Learned estimates of DFT results for known or invented materials (not calculations):

Within ML-r²SCAN, Ca4Sr5 (space group I4/mmm) is found to have a ħω_p of 2.72 eV. Within ML-r²SCAN, Zr6Ta2Mn2Te6Pd21 (space group R3m) is found to have a ħω_p of 1.95 eV. LiB20N20 (space group P2/m) was studied in ML-r²SCAN, where its ħω_p equals 2.10 eV. Within ML-r²SCAN, Ca4La4Cu3Si8Ge3 (space group Pmm2) is found to have a ħω_p of 2.43 eV. Y3Mg3PdGe2 (space group P-62m) was studied in ML-r²SCAN, where its ħω_p equals 2.40 eV. Pd3Sn2TcCu2V (space group R3m) was studied in ML-r²SCAN, where its ħω_p equals 2.77 eV. Within ML-r²SCAN, ZrAgYSi3 (space group Fmmm) is found to have a ħω_p of 2.72 eV. AuLa4Br5 (space group C2/m) was studied in ML-r2SCAN+rVV10, where its ħω_p equals 1.48 eV. RhMnLa2Si4 (space group Amm2) was studied in ML-r²SCAN, where its ħω_p equals 2.01 eV. Within ML-r²SCAN, Ca6Mg5Ag (space group Cmmm) is found to have a ħω_p of 4.74 eV. Within ML-r²SCAN, HfMgSc2 (space group P4/mmm) is found to have a ħω_p of 2.90 eV. La5Rh2S2 (space group Cmce) was studied in ML-r2SCAN+rVV10, where its ħω_p equals 1.95 eV. Within ML-r²SCAN, RhGa2Bi (space group P21/c) is found to have a ħω_p of 3.15 eV. Within ML-r²SCAN, MgCo4V3 (space group R-3m) is found to have a ħω_p of 2.23 eV. CoNiIrRh9 (space group P-1) was studied in ML-r²SCAN, where its ħω_p equals 4.26 eV. Within ML-r²SCAN, BaSr2Hf4Po8Te9 (space group P21) is found to have a ħω_p of 2.46 eV.